Values estimated by a neural network for real and hypothetical materials (not simulated directly).

Task: estimate the ML-r²SCAN result for TiAl2 on CdSe(000-1).
Answer: specific interfacial energy 0.5 J m⁻²

Q: What does ML-r²SCAN give for ZnO (0001̄) covered by Nb₆C₅?
A: The specific interfacial energy is -1.5 J m⁻².

Task: estimate the ML-r²SCAN result for InAlP₂ (110) covered by Ru₂Si.
Answer: specific interfacial energy 0.7 J m⁻²

Q: What does ML-r²SCAN give for 3C-SiC (001) covered by MgAg?
A: The specific interfacial energy is 1.9 J m⁻².

Task: estimate the ML-r²SCAN result for IrSn on 4H-SiC(0001).
Answer: specific interfacial energy 1.2 J m⁻²

Q: What does ML-r²SCAN give for Si (110) covered by WNi₄, with interfacial P?
A: The specific interfacial energy is -0.5 J m⁻².

Task: estimate the ML-r²SCAN result for CdZnTe₂ (001) covered by Ta₂Ni.
Answer: specific interfacial energy 1.0 J m⁻²

Q: What does ML-r²SCAN give for IrTe2 on AlN(0001)?
A: The specific interfacial energy is 2.0 J m⁻².